Within ML-r²SCAN, a (010)-oriented surface of strontium copper silicide SrCuSi (space group P21/c) is found to have a r2SCAN E_ad(CO) of -1.34 eV. Within an ML model of the study of adsorption in HSE06 (starting from r²SCAN+rVV10's structures), the (11-20) surface of Er2MnGa3 (space group P63/mmc) is found to have an energy of adsorption of CO from the Heyd–Scuseria–Ernzerhof (HSE06) functional of -1.52 eV. Within ML-r²SCAN, a (110)-oriented surface of magnesium titanium nitride MgTi3N4 (space group Pm-3m) is found to have a DFT-r2SCAN adsorption energy of atomic hydrogen of -0.32 eV. Within an ML model of the study of adsorption in HSE06+D4 (starting from r²SCAN+rVV10's structures), the (010) surface of Rh3BiTe2 (space group Cmcm) is found to have a sulfur adsorption energy E_ads at the HSE06-D4 level of -0.45 eV.